# Output of a DFT surrogate

[ML-r2SCAN] crystalline Y₃Mg/a-Al₂O₃ stack, with 7 interfacial O atoms per nm² (remark: a learned potential made the glass): rigid work of separation = 2.92 J m-2
[ML-r2SCAN] Ir₃Sc/a-ZrO₂ stack (remark: a learned potential made the glass): rigid work of separation = 3.50 J m-2